## interface between largely disordered La and Al2O3
ML-r2SCAN meta-GGA results
remark: a learned potential made the glass; this method failed a lab check
effective workfunction Φ_eff: 3.4 eV